Estimates from a network trained on simulations for possibly hypothetical materials (not simulated directly):

ML-r²SCAN+rVV10 gives rhombohedral CdInSbS (No. 160) (for T = 300 K) a median free path (heat carriers) of 116 nm. ML-r²SCAN gives Ca2CdS3 (P-3m1) a refractive index of 2.31. ML-PBEsol predicts that cubic Tb16BP15 (No. 229) has a volume of 22.2 Å³ per atom. ML-r²SCAN+rVV10 gives orthorhombic CsCdAlTe3 (No. 20) a widest phonon gap of 97 cm-1.